# Estimates from a network trained on simulations for real and hypothetical materials

Formula	Method	Remark	Result
Si0.0625Ge0.9375/In0.4375Ga0.5625P heterostructure on a (001) GaAs substrate	ML-HSE06 + SOC	this method failed a lab check	hole barrier from Si0.0625Ge0.9375 into In0.4375Ga0.5625P 0.95 eV
Hg0.625Zn0.375S0.1875Se0.8125/GaAs0.0625Sb0.9375 on InP(001)	ML-HSE06 + SOC	this method failed a lab check	hole barrier from Hg0.625Zn0.375S0.1875Se0.8125 into GaAs0.0625Sb0.9375 -1.11 eV